| Formula | Symmetry | Case | Functional | Remark | Change in net magnetisation [Bohr magnetons] |
|---|---|---|---|---|---|
| Mo$_3$Te | Pm$\bar{3}$n | neutral V$_{\mathrm{Mo}}$ defect, Mo-rich chemical potentials | ML-r²SCAN | - | 0.00 |
| YPd$_2$Sn | Pnma | neutral V$_{\mathrm{Sn}}$ defect, Sn-rich chemical potentials | ML-r²SCAN | - | 0.00 |
| YZrSi | P4/nmm | neutral V$_{\mathrm{Zr}}$ defect, Zr-rich chemical potentials | ML-r²SCAN | - | 0.16 |
| In$_2$Ga$_8$Au | C2/m | neutral V$_{\mathrm{In}}$ defect, In-rich chemical potentials | ML-r²SCAN | - | 0.00 |
| Ac$_3$Se | Cmcm | neutral V$_{\mathrm{Se}}$ defect, Se-rich chemical potentials | ML-r²SCAN | - | 0.00 |
| TlPrTe$_4$ | P4/nbm | neutral V$_{\mathrm{Te}}$ defect, Te-rich chemical potentials | ML-r2SCAN+rVV10 | 4f moments left out | 0.01 |
| GeS$_2$ | Ibam | neutral V$_{\mathrm{Ge}}$ defect, Ge-rich chemical potentials | ML-r2SCAN+rVV10 | - | -0.01 |
| TaTe$_3$ | P2$_1$/m | neutral V$_{\mathrm{Te}}$ defect, Te-rich chemical potentials | ML-r2SCAN+rVV10 | - | 0.00 |
| Al₃Ni₂Er | P6/mmm, #191 | neutral aluminum monovacancy, Al-rich growth conditions | ML-r²SCAN | 4f moments left out | 0.00 |
| VAu6Rh | P4/mmm | neutral Rh vacancy, Rh-rich | ML-r²SCAN | - | 0.23 |
| PtBa$_3$ | Pm$\bar{3}$m | neutral V$_{\mathrm{Ba}}$ defect, Ba-rich chemical potentials | ML-r²SCAN | - | 0.00 |
| La4Mg3Sn | R-3m | neutral Mg vacancy, Mg-rich | ML-r²SCAN | - | 0.00 |
| NaMn$_3$Se$_6$ | P$\bar{3}$m1 | neutral V$_{\mathrm{Mn}}$ defect, Mn-rich chemical potentials | ML-r2SCAN+rVV10 | - | -5.44 |
| Hf$_3$ScTi$_{12}$Nb$_{16}$ | P2$_1$/m | neutral V$_{\mathrm{Ti}}$ defect, Ti-rich chemical potentials | ML-r²SCAN | - | 0.39 |
| rocksalt HoN | - | neutral V$_{\mathrm{Ho}}$ defect, Ho-rich chemical potentials | ML-r²SCAN | 4f moments left out | 1.33 |
| C13H10BrNO | P21 | neutral C vacancy, C-rich | ML-r²SCAN | - | -0.01 |
| GaSi2Ir6Pb3 | P21/m | neutral Ir vacancy, Ir-rich | ML-r²SCAN | - | 0.00 |
| AlW4Te8 | F-43m | neutral Al vacancy, Al-rich | ML-r²SCAN | - | -2.17 |
| Er$_2$Zr$_3$In$_8$Ag$_4$Pt$_3$ | P4/mmm | neutral V$_{\mathrm{In}}$ defect, In-rich chemical potentials | ML-r²SCAN | 4f moments left out | 0.00 |
| Zn$_7$Ni$_6$ | R$\bar{3}$m | neutral V$_{\mathrm{Ni}}$ defect, Ni-rich chemical potentials | ML-r²SCAN | - | -0.01 |
| GeO$_2$ | Fm$\bar{3}$m | neutral V$_{\mathrm{Ge}}$ defect, Ge-rich chemical potentials | ML-r²SCAN | - | 0.02 |
| Nb3S5 | P1 | neutral S vacancy, S-rich | ML-r²SCAN | - | 0.01 |
| TaCu$_2$ | Pnma | neutral V$_{\mathrm{Ta}}$ defect, Ta-rich chemical potentials | ML-r²SCAN | - | 0.00 |
| Ga3Al | P63/mmc | neutral Al vacancy, Al-rich | ML-r²SCAN | - | 0.01 |
| CaTa$_2$O$_6$ | P$\bar{3}$1m | neutral V$_{\mathrm{Ca}}$ defect, Ca-rich chemical potentials | ML-r²SCAN | - | 0.52 |
| CuZn$_2$O$_3$ | Imm2 | neutral V$_{\mathrm{Cu}}$ defect, Cu-rich chemical potentials | ML-r²SCAN | - | 1.15 |
| Mg$_3$Mo$_2$In$_{18}$ | Fd$\bar{3}$m | neutral V$_{\mathrm{Mo}}$ defect, Mo-rich chemical potentials | ML-r²SCAN | - | 0.00 |
| Ba3Ti3O6(GaO3)2 | P-62m | neutral Ti vacancy, Ti-rich | ML-r²SCAN | - | 0.06 |
| LiHGdTaO5 | P4/nmm | neutral O vacancy, O-rich | ML-r²SCAN | - | 0.02 |
| AlPt$_3$Mg$_4$ | P2$_1$/m | neutral V$_{\mathrm{Al}}$ defect, Al-rich chemical potentials | ML-r²SCAN | - | 0.00 |
| Cu$_2$SbAl | Fm$\bar{3}$m | neutral V$_{\mathrm{Cu}}$ defect, Cu-rich chemical potentials | ML-r²SCAN | - | 0.00 |
| TiS | P$\bar{6}$m2 | neutral V$_{\mathrm{S}}$ defect, S-rich chemical potentials | ML-r²SCAN | - | 0.00 |